Estimated by a model fitted to DFT

Within ML-HSE06 hybrid DFT, the (Cl_i–C_As) defect complex in CuAu-I ordered GaInAs2 (P-4m2, #115) (alloy in an ordered configuration) is found to have an Eb for Fermi energy at mid-gap (> 0 is attractive) of 1.01 eV.
Within surrogate HSE06 hybrid DFT, vanadium in an interstitial position neighboring a B atom occupying a Ga lattice site in cubic gallium arsenide is found to have an Eb for Fermi energy at the valence band edge (> 0 is attractive) of 0.17 eV.
Within ML-HSE06 hybrid DFT, the (H_i–Sc_La) defect complex in rhombohedral lanthanum aluminate (R-3c, #167) is found to have an Eb for neutral defects (> 0 is attractive) of 0.49 eV.
Within ML-predicted HSE06 hybrid DFT, the (Zr_Ga–C_N) defect complex in wurtzite gallium nitride (P63mc, #186) is found to have an Eb for Fermi energy at the valence band edge (> 0 is attractive) of -0.28 eV.
The (V_N–La_B) defect complex in hexagonal boron nitride was studied in ML-HSE06 hybrid DFT, where its Eb for (La_B–V_N) (q = 0) from La_B (q = 0) + V_N (q = 0) (> 0 is attractive) equals 4.32 eV.
The (Sr_Mo–Ge_Mo) defect complex in molybdenite (molybdenum disulfide) (P63/mmc, #194) was studied in estimated HSE06 hybrid DFT, where its Eb for neutral defects (> 0 is attractive) equals 0.91 eV.
The (Sc_Mg–La_Mg) defect complex in magnesium oxide (Fm-3m, #225) was studied in ML-predicted HSE06 hybrid DFT, where its Eb for neutral defects (> 0 is attractive) equals 0.62 eV.
Within estimated HSE06 hybrid DFT, the (Mg_Al–Fe_Al) defect complex in sapphire (alumina) is found to have an Eb for Fermi energy at mid-gap (> 0 is attractive) of 0.11 eV.
Si on Hf's site next to interstitial F in HfO2 (Pca21) was studied in ML-HSE06 hybrid DFT, where its Eb for (Si_Hf–F_i) (q = -1) from Si_Hf (q = 0) + F_i (q = -1) (> 0 is attractive) equals 0.8 eV.
Within estimated HSE06 hybrid DFT, the (Ni_i–C_S) defect complex in zinc-blende ZnS is found to have an Eb for Fermi energy at mid-gap (> 0 is attractive) of 1.69 eV.
Within estimated HSE06 hybrid DFT, the (H_i–Al_Si) defect complex in α-quartz silica (P3221, #154) is found to have an Eb for (Al_Si–H_i) (q = 0) from Al_Si (q = -1) + H_i (q = +1) (> 0 is attractive) of 1.68 eV.
Within ML-estimated HSE06 hybrid DFT, the (H_i–As_N) defect complex in β-silicon nitride (P63/m, #176) is found to have an Eb for (As_N–H_i) (q = +2) from As_N (q = +1) + H_i (q = +1) (> 0 is attractive) of -0.61 eV.
Within ML-HSE06 hybrid DFT, the (C_i–Be_i) defect complex in 2H-tungsten diselenide (P63/mmc, #194) is found to have an Eb for (Be_i–C_i) (q = +1) from Be_i (q = +1) + C_i (q = 0) (> 0 is attractive) of 1.51 eV.
Within ML-HSE06 hybrid DFT, the (V_O–Re_Hf) defect complex in zircon-type hafnium silicate is found to have an Eb for (Re_Hf–V_O) (q = 0) from Re_Hf (q = 0) + V_O (q = 0) (> 0 is attractive) of 0.99 eV.
Within surrogate HSE06 hybrid DFT, the (Sn_In–Cd_In) defect complex in bixbyite indium oxide (Ia-3, #206) is found to have an Eb for (Cd_In–Sn_In) (q = +1) from Cd_In (q = 0) + Sn_In (q = +1) (> 0 is attractive) of 0.18 eV.
The (Sb_Ge–Ru_Ge) defect complex in alpha-germanium was studied in estimated HSE06 hybrid DFT, where its Eb for (Ru_Ge–Sb_Ge) (q = 0) from Ru_Ge (q = 0) + Sb_Ge (q = +1) + e⁻ (> 0 is attractive) equals 0.32 eV.
Within ML-HSE06 hybrid DFT, the (Cl_C–Be_Si) defect complex in 3C-silicon carbide (F-43m, #216) is found to have an Eb for (Be_Si–Cl_C) (q = +1) from Be_Si (q = -2) + Cl_C (q = +3) (> 0 is attractive) of 4.41 eV.
Within ML-predicted HSE06 hybrid DFT, the (K_i–Ga_Be) defect complex in bromellite (beryllium oxide) is found to have an Eb for neutral defects (> 0 is attractive) of 3.57 eV.
Within estimated HSE06 hybrid DFT, a vacancy of N next to interstitial Fe in wurtzite AlN (P63mc) is found to have an Eb for Fermi energy at the valence band edge (> 0 is attractive) of -2.34 eV.
Within ML-predicted HSE06 hybrid DFT, the (Li_Ge–Ca_Ge) defect complex in quartz-type germanium dioxide is found to have an Eb for Fermi energy at mid-gap (> 0 is attractive) of 2.22 eV.
The (V_Cd–C_Te) defect complex in zinc-blende cadmium telluride (F-43m, #216) was studied in surrogate HSE06 hybrid DFT, where its Eb for Fermi energy at the conduction band edge (> 0 is attractive) equals -1.59 eV.
The (Re_Hf–B_Hf) defect complex in HZO (Pc, #7) (alloy in an ordered configuration) was studied in estimated HSE06 hybrid DFT, where its Eb for (B_Hf–Re_Hf) (q = +3) from B_Hf (q = 0) + Re_Hf (q = +3) (> 0 is attractive) equals 0.66 eV.
The (Te_O–F_O) defect complex in monoclinic gallium oxide was studied in estimated HSE06 hybrid DFT, where its Eb for neutral defects (> 0 is attractive) equals 0.3 eV.
The (Mn_i–H_i) defect complex in diamond cubic silicon (Fd-3m, #227) was studied in ML-HSE06 hybrid DFT, where its Eb for Fermi energy at the valence band edge (> 0 is attractive) equals 0.57 eV.